However they are worded, all statements below give machine-learned estimates of the named method's results, not calculations or measurements. Some random noise has been added.

Question: For a defect pair in SiGe, ordered as zinc blende (the real alloy is random) with S on the Ge sublattice next to interstitial Au (remark: all defects neutral), what is the binding energy in estimated HSE06? Answer: 1.43 eV.
For the segregation energy (minimum dopant energy over interface sites minus its energy within the semiconductor) for an interstitial Pd atom located at the SiGe(110)/Pd (fcc) boundary (remark: an idealized interface), the estimated r2SCAN value is -2.16 eV.
If you need the relaxed work of adhesion for the NiAl(110)/LiAlO2(100) (γ-LiAlO2 structure) interface with 9.4 atoms/nm² of S (remark: not checked against measurements), estimated r2SCAN gives 0.47 J/m².
With the estimated HSE06 functional, the neutral binding energy (referenced to the two isolated neutral defects, positive if pairing is favoured) for the 1NN complex of the Mg_Ge substitutional defect with the Ru_i defect in Ge (Fd-3m) works out to about 1.97 eV.
